Surrogate-model predictions

surrogate HSE06 run on monoclinic HfO2, N interstitial next to a single La atom replacing Hf finished: neutral-state association energy = 2.55 eV
ML-predicted HSE06 run on bixbyite In2O3, nearest-neighbour pair of the Ga_In substitutional defect and a single O vacancy finished: binding energy (positive if they attract) (Ga_In(0) + v_O(+2) → Ga_In–v_O(+2)) = 0.49 eV